Estimated by a model fitted to DFT

The O-Ga pair (O_i–Ga_O) in hexagonal lanthanum(III) oxide [P-3m1] was studied in estimated HSE06, where its binding energy of the complex (isolated defects minus complex) for Ga_O²⁻ + O_i²⁻ ⇌ (Ga_O-O_i)⁴⁻ equals 0.1 eV.
Within surrogate HSE06, the Na-P pair (Na_i–P_In) in CuAu-I ordered In0.5Ga0.5As (ordered alloy) (remark: shallow levels aren't counted) is found to have a (2+/+) double donor level above the valence band of 0.09 eV.